Estimated by a model fitted to DFT

Formula & Theory & Remark & Ideal work of separation (W$_{sep}$) [J/m2] \\
\hline
P-3m1 Co2AlSi2(0001) on P63/mmc Zr(10-11) & estimated r2SCAN+rVV10 & - & 4.3 \\
Cu$_{3}$Al (100)/ZnV$_{2}$O$_{6}$ (001) stack & estimated r2SCAN+rVV10 & this method failed a lab check: work of separation & 1 \\